Properties predicted by machine learning for materials that may not exist:

crystal	theory	remark	n-type Schottky barrier [eV]
monolayer MoSe2 on Zn(0001)	ML-r2SCAN+rVV10 with HSE06 band edges	this method failed a lab check	0.6
monolayer SnS on Ru(11-20)	ML-r2SCAN+rVV10 with HSE06 band edges	this method failed a lab check	0.7
TaSe2 contact to 1L MoSe2	ML-r2SCAN+rVV10 with HSE06 band edges	this method failed a lab check	1.6
IrO2(110) contact to 1L α-In2Se3 (tetrahedral In down)	ML-r2SCAN+rVV10 with HSE06 band edges	this method failed a lab check	0.7
1T-TaS2 contact to 1L BiOCl	ML-r2SCAN+rVV10 with HSE06 band edges	this method failed a lab check	0.6
Ir(100) contact to 1L BiOI	ML-r2SCAN+rVV10 with HSE06 band edges	this method failed a lab check	-0.3
NiAl(110) contact to 1L BiOCl	ML-r2SCAN+rVV10 with HSE06 band edges	this method failed a lab check	0.0
monolayer MoTe2 on NbN(100)	ML-r2SCAN+rVV10 with HSE06 band edges	this method failed a lab check	0.3
monolayer WSSe (Se side down) on Pd(111)	ML-r2SCAN+rVV10 with HSE06 band edges	this method failed a lab check	1.3
monolayer GaS on Re(0001)	ML-r2SCAN+rVV10 with HSE06 band edges	this method failed a lab check	0.7
ZrN(100) contact to 1L WSi2N4	ML-r2SCAN+rVV10 with HSE06 band edges	this method failed a lab check	0.0
Ga(010) contact to 1L SnS2	ML-r2SCAN+rVV10 with HSE06 band edges	this method failed a lab check	0.8
Hf(0001) contact to 1L MoSSe (S side down)	ML-r2SCAN+rVV10 with HSE06 band edges	this method failed a lab check	0.8
Mo(110) contact to 1L phosphorene	ML-r2SCAN+rVV10 with HSE06 band edges	this method failed a lab check	0.6
monolayer MoSSe (Se side down) on V(110)	ML-r2SCAN+rVV10 with HSE06 band edges	this method failed a lab check	1.0
monolayer α-In2Se3 (tetrahedral In down) on Ru(0001)	ML-r2SCAN+rVV10 with HSE06 band edges	this method failed a lab check	0.1